# Output of a DFT surrogate for known or invented materials (not simulated directly)

Ag$_3$ScGeO$_5$ in Cc | ML-DFT-HSE06 | estimated bandgap: 1.91 eV
Sn$_4$O$_5$N$_2$ in P-43m | ML-DFT-HSE06 | estimated bandgap: 1.92 eV